# Learned estimates of DFT results for real and hypothetical materials (not simulated directly)

When amorphous AsSbS (atomic ratio As:Sb:S = 41:15:44) is calculated with ML-r²SCAN with HSE06's shift (remark: a learned potential made the glass; this method failed a lab check), the predicted Tauc gap is 1.45 eV. When amorphous La–Al–Ge–O (21.5 at.% La, 13.3 at.% Al, 4.3 at.% Ge and 60.9 at.% O) is calculated with ML-r²SCAN with HSE06's shift (remark: a learned potential made the glass; this method failed a lab check), the predicted Tauc gap is 5.48 eV. We ran ML-r²SCAN with HSE06's shift on amorphous GeSbTe (atomic ratio Ge:Sb:Te = 5:46:49) (remark: a learned potential made the glass; this method failed a lab check) and found that its predicted Tauc gap is 0.50 eV. We ran ML-r²SCAN with HSE06's shift on amorphous Ti–Ge–Zr–O (22.3 at.% Ti, 7.7 at.% Ge, 3.3 at.% Zr and 66.7 at.% O) (remark: a learned potential made the glass; this method failed a lab check) and found that its predicted Tauc gap is 4.18 eV. We ran ML-r²SCAN with HSE06's shift on amorphous Al–Hf–O–N (29.6 at.% Al, 10.4 at.% Hf, 49.8 at.% O and 10.2 at.% N) (remark: a learned potential made the glass; this method failed a lab check) and found that its predicted Tauc gap is 4.70 eV. We ran ML-r²SCAN with HSE06's shift on amorphous Zr–Hf–O–N (25.8 at.% Zr, 11.6 at.% Hf, 38.2 at.% O and 24.4 at.% N) (remark: a learned potential made the glass; this method failed a lab check) and found that its predicted Tauc gap is 3.22 eV. When amorphous Al–Ba–Sr–Sc–O (30.5 at.% Al, 5.4 at.% Ba, 3.3 at.% Sr, 2.5 at.% Sc and 58.2 at.% O) is calculated with ML-r²SCAN with HSE06's shift (remark: a learned potential made the glass; this method failed a lab check), the predicted Tauc gap is 5.66 eV. We ran ML-r²SCAN with HSE06's shift on amorphous As17Mo11Se6Te66 (remark: a learned potential made the glass; this method failed a lab check) and found that its predicted Tauc gap is 0.76 eV. We ran ML-r²SCAN with HSE06's shift on amorphous TaAsS (atomic ratio Ta:As:S = 16:17:67) (remark: a learned potential made the glass; this method failed a lab check) and found that its predicted Tauc gap is 1.92 eV. When amorphous Ni92La8 oxide is calculated with ML-r²SCAN with HSE06's shift (remark: a learned potential made the glass; this method failed a lab check), the predicted Tauc gap is 3.91 eV. We ran ML-r²SCAN with HSE06's shift on amorphous Hf45Zr22Al19Si14 oxynitride with 23% N (remark: a learned potential made the glass; this method failed a lab check) and found that its predicted Tauc gap is 3.96 eV. We ran ML-r²SCAN with HSE06's shift on amorphous Si57B31Mg12 oxide (remark: a learned potential made the glass; this method failed a lab check) and found that its predicted Tauc gap is 7.32 eV. When amorphous Nb–Hf–O (25.1 at.% Nb, 4.1 at.% Hf and 70.8 at.% O) is calculated with ML-r²SCAN with HSE06's shift (remark: a learned potential made the glass; this method failed a lab check), the predicted Tauc gap is 4.19 eV. When amorphous GeTeSe (atomic ratio Ge:Te:Se = 11:26:63) is calculated with ML-r²SCAN with HSE06's shift (remark: a learned potential made the glass; this method failed a lab check), the predicted Tauc gap is 1.08 eV. When amorphous Si–Ca–Al–O (23.1 at.% Si, 12.5 at.% Ca, 2.3 at.% Al and 62.1 at.% O) is calculated with ML-r²SCAN with HSE06's shift (remark: a learned potential made the glass; this method failed a lab check), the predicted Tauc gap is 6.55 eV. When amorphous Si–Ta–O–N (28.5 at.% Si, 11.6 at.% Ta, 7.8 at.% O and 52.1 at.% N) is calculated with ML-r²SCAN with HSE06's shift (remark: a learned potential made the glass; this method failed a lab check), the predicted Tauc gap is 3.37 eV. We ran ML-r²SCAN with HSE06's shift on amorphous In–Hf–Sn–O (21.8 at.% In, 11.5 at.% Hf, 3.7 at.% Sn and 63 at.% O) (remark: a learned potential made the glass; this method failed a lab check) and found that its predicted Tauc gap is 2.97 eV. When amorphous Al–Sr–Ba–O (30.9 at.% Al, 6.8 at.% Sr, 4.7 at.% Ba and 57.7 at.% O) is calculated with ML-r²SCAN with HSE06's shift (remark: a learned potential made the glass; this method failed a lab check), the predicted Tauc gap is 5.44 eV. We ran ML-r²SCAN with HSE06's shift on amorphous Ti–Al–Hf–O (20.9 at.% Ti, 12.8 at.% Al, 1.8 at.% Hf and 64.5 at.% O) (remark: a learned potential made the glass; this method failed a lab check) and found that its predicted Tauc gap is 4.14 eV. When amorphous BiGeSiTe (atomic ratio Bi:Ge:Si:Te = 4:33:29:34) is calculated with ML-r²SCAN with HSE06's shift (remark: a learned potential made the glass; this method failed a lab check), the predicted Tauc gap is 0.60 eV. We ran ML-r²SCAN with HSE06's shift on amorphous Si–Al–B–O–N (29 at.% Si, 9.7 at.% Al, 5.3 at.% B, 7.3 at.% O and 48.8 at.% N) (remark: a learned potential made the glass; this method failed a lab check) and found that its predicted Tauc gap is 4.55 eV. We ran ML-r²SCAN with HSE06's shift on amorphous Al55B24Si14P7 oxide (remark: a learned potential made the glass; this method failed a lab check) and found that its predicted Tauc gap is 6.57 eV. When amorphous Al–B–Zr–O–N (27.6 at.% Al, 13.1 at.% B, 3.1 at.% Zr, 34.3 at.% O and 21.9 at.% N) is calculated with ML-r²SCAN with HSE06's shift (remark: a learned potential made the glass; this method failed a lab check), the predicted Tauc gap is 4.31 eV. When amorphous La–Ti–Si–Ca–O (12.8 at.% La, 10.2 at.% Ti, 10.2 at.% Si, 3.3 at.% Ca and 63.4 at.% O) is calculated with ML-r²SCAN with HSE06's shift (remark: a learned potential made the glass; this method failed a lab check), the predicted Tauc gap is 4.62 eV. When amorphous Si–La–Ca–O–N (24 at.% Si, 12.4 at.% La, 5 at.% Ca, 32.8 at.% O and 25.8 at.% N) is calculated with ML-r²SCAN with HSE06's shift (remark: a learned potential made the glass; this method failed a lab check), the predicted Tauc gap is 4.32 eV. When amorphous GeSbSeS (atomic ratio Ge:Sb:Se:S = 8:12:9:71) is calculated with ML-r²SCAN with HSE06's shift (remark: a learned potential made the glass; this method failed a lab check), the predicted Tauc gap is 1.96 eV. When amorphous Sc–In–Zn–Al–O (25.4 at.% Sc, 8.2 at.% In, 4.5 at.% Zn, 2.9 at.% Al and 59.1 at.% O) is calculated with ML-r²SCAN with HSE06's shift (remark: a learned potential made the glass; this method failed a lab check), the predicted Tauc gap is 4.41 eV. When amorphous As33Mg17Se50 is calculated with ML-r²SCAN with HSE06's shift (remark: a learned potential made the glass; this method failed a lab check), the predicted Tauc gap is 1.82 eV. We ran ML-r²SCAN with HSE06's shift on amorphous Sn–Si–Zn–Al–O (16.8 at.% Sn, 10 at.% Si, 6.1 at.% Zn, 2.9 at.% Al and 64.2 at.% O) (remark: a learned potential made the glass; this method failed a lab check) and found that its predicted Tauc gap is 3.11 eV. When amorphous Zr–Nb–Sc–O–N (19.5 at.% Zr, 14 at.% Nb, 3.3 at.% Sc, 31.6 at.% O and 31.6 at.% N) is calculated with ML-r²SCAN with HSE06's shift (remark: a learned potential made the glass; this method failed a lab check), the predicted Tauc gap is 2.94 eV. When amorphous Nb52Mo31Si8W9 oxide is calculated with ML-r²SCAN with HSE06's shift (remark: a learned potential made the glass; this method failed a lab check), the predicted Tauc gap is 4.00 eV. We ran ML-r²SCAN with HSE06's shift on amorphous Pt<sub>3</sub>Ge<sub>2</sub>Se<sub>5</sub> (remark: a learned potential made the glass; this method failed a lab check) and found that its predicted Tauc gap is 1.79 eV.